ML estimates for real and hypothetical materials (not calculations).

With an ML model of the study of adsorption in HSE06 (starting from r2SCAN's structures), we obtain for a (001) slab of Hf₂Sb in P4/nmm, #129 a HSE06 adsorption energy of H of -0.06 eV.
With ML-r2SCAN+rVV10, we obtain for non-crystalline aluminum tin lanthanum oxide (Sn/(Al+Sn+La) = 0.24, La/(Al+Sn+La) = 0.15) (remark: a learned potential made the glass) a mass density of 4.75 g/cm3.
With ML-r2SCAN+rVV10, we obtain for amorphous Al69Ca16Te15 oxide (remark: a learned potential made the glass) a ΔE_f of -2.90 eV per atom.
Calculations on the interface of InAs with HgSe grown on GaSb(001) with ML-HSE06 + spin-orbit coupling (remark: this method failed a lab check) yield a valence band offset (InAs relative to HgSe) of 0.16 eV.
With ML-DFT (r2SCAN), we obtain for the (211) surface of Li3Be2O4 in Pm-3m a workfunction of 5.40 eV.
Calculations on monolayer MoTe2 on In(101) with ML-r2SCAN+rVV10 yield an unrelaxed work of separation W_sep of 0.45 J/m2.
With ML-r2SCAN+rVV10, we obtain for CaIn2SiS6 in P2/m an estimated electronic band gap of 2.12 eV.
With ML-DFT (r2SCAN), we obtain for AlIr₂Mn₂Ti₂Si in P6̄2m, #189 a formation energy from the elements of -0.72 eV per atom.
Calculations on TaSnGaO₆ in P6₃22, #182 with ML-DFT (r2SCAN) yield a formation energy from the elements of -2.35 eV per atom.
With an ML model of a dielectric-dependent hybrid + spin-orbit coupling, we obtain for the interface of AgTaO₃ with SrTiₓGe₁₋ₓO₃ (x = 0.25) grown on KTa₀.₂₅Nb₀.₇₅O₃(001) (remark: this method failed a lab check) a conduction band offset (SrTi₀.₂₅Ge₀.₇₅O₃ relative to AgTaO₃) of 0.24 eV.
With ML-r2SCAN+rVV10 with HSE06 band edges, we obtain for TiN (100) on BaAu₂P₄ (001) (remark: this method failed a lab check) an electron Schottky barrier of 0.43 eV.
Calculations on interstitial H in Mg2SbN3 in Cmc21 with ML-DD-RSH-CAM (remark: further charges may be stable) yield a (+/0) CTL above the VBM of 3.26 eV.
With ML-r2SCAN with HSE06 band edges, we obtain for fluorine on the oxygen site (F_O) in Zr₂GeO₆ in P2₁/c, #14 (in the growth environment that most promotes this defect) (remark: further charges may be stable) a defect formation energy at mid-gap of -0.15 eV.
Calculations on non-crystalline ZrAlLaON (26.5 at.% Zr, 5.3 at.% Al, 3.5 at.% La, 61.4 at.% O and 3.2 at.% N) with ML-r2SCAN with HSE06's shift (remark: a learned potential made the glass; this method failed a lab check) yield an estimated optical band gap E_g from the Tauc plot of 4.42 eV.
Calculations on non-crystalline Se-As-Sb (28 at.% As and 14 at.% Sb, balance Se) with an ML model of a learned potential yield a mass density of 4.56 g/cm3.
Calculations on amorphous Ga87Zr13 oxide with ML-r2SCAN+rVV10 (remark: a learned potential made the glass) yield a mass density of 5.26 g/cm3.
Calculations on amorphous Si60Al40 oxynitride with 48% N with ML-r2SCAN+rVV10 (remark: a learned potential made the glass) yield a ΔE_f of -2.07 eV per atom.
Calculations on a (101) slab of InZn₂AgSe₄ in I4̄2m, #121 with ML-r2SCAN+rVV10 yield a γ_surf of 0.54 J/m2.
Calculations on a (001) slab of Dy₄O₅S in P2/m, #10 (from the bulk band edges) with ML-hybrid DFT (HSE06) (remark: 4f levels left out) yield an E_vac − E_VBM of 6.72 eV.
Calculations on a (213̄0) slab of InPdNiMg in P6̄2c, #190 with ML-DFT (r2SCAN) yield a workfunction of 4.11 eV.
With ML-DFT (r2SCAN), we obtain for CoZr deposited on HfSiO₄ (remark: a learned potential made the glass) an unrelaxed work of separation of 2.26 J/m2.
With ML-DFT (r2SCAN), we obtain for Ni₅VAl₈Sc₃Y in R3m, #160 an ω_p of 1.99 eV.
Calculations on the strontium self-interstitial (Srᵢ) in Bi₂MgSr₂ in Cmc2₁, #36 with ML-r2SCAN+rVV10 with HSE06 band edges (remark: further charges may be stable) yield a (+/0) CTL above the VBM of 1.01 eV.
With ML-r2SCAN with HSE06 band edges, we obtain for Hf₂Ga₃ on top of diamond (001) (remark: this method failed a lab check) an electron Schottky barrier of 3.91 eV.
Calculations on the interface of PbSnₓTi₁₋ₓO₃ (x = 0.5) with AgTaO₃ grown on SrTiO₃(001) with an ML model of a dielectric-dependent hybrid + spin-orbit coupling (remark: this method failed a lab check) yield a conduction band offset (AgTaO₃ relative to PbSn₀.₅Ti₀.₅O₃) of -0.09 eV.
With ML-r2SCAN with hybrid band edges, we obtain for the Fe₀.₆Ca₀.₄O₁.₃–GaN interface (remark: a learned potential made the glass; this method failed a lab check) a CBO (Fe₀.₆Ca₀.₄O₁.₃ minus GaN) of 1.35 eV.
Calculations on a La₂Zr₂O₇ (110)/CaIn₂P₂ (101̄0) stack with ML-r2SCAN+rVV10 with HSE06 band edges yield a valence band offset (La₂Zr₂O₇ relative to CaIn₂P₂) of -4.18 eV.
Calculations on crystalline TaTi deposited on HfO₂, with 4.5 interfacial O atoms per nm² with ML-DFT (r2SCAN) (remark: a learned potential made the glass) yield an unrelaxed work of separation of 3.48 J/m2.
Calculations on GaScCaO₄ in R3m, #160 with ML-DFT (r2SCAN) (remark: without LO-TO splitting) yield a top zone-centre optical mode of 696 cm^-1.
Calculations on Sr4As2Se in I-42d (at 300 K) with ML-r2SCAN+rVV10 yield a κ_L (isotopically pure) of 1.45 W m⁻¹ K⁻¹.
With ML-DFT (r2SCAN), we obtain for Ga₁₂InCu₃ in P4/mmm, #123 an ω_p of 8.65 eV.
Calculations on the oxygen vacancy (V_O) in Ge₂MoO₆ in C2/c, #15 (in the growth environment that most promotes this defect) with ML-r2SCAN with HSE06 band edges (remark: further charges may be stable) yield a defect formation energy at mid-gap of 1.12 eV.